Neural-network predictions for known or invented materials (not calculations)

| compound | symmetry | functional | result |
|---|---|---|---|
| MgTiN2 | R-3m | ML-DFT (r2SCAN) | static dielectric constant 146 |
| K12B2As4O15 | P63 | ML-DFT (r2SCAN) | mean lattice thermal conductivity with one isotope of each element at 300 K by the Boltzmann equation in r2SCAN 0.58 W/(m K) |